ML-r²SCAN predicts that the (310) face of CaPtGaSn (C2/m, No. 12) has a work function of 3.80 eV.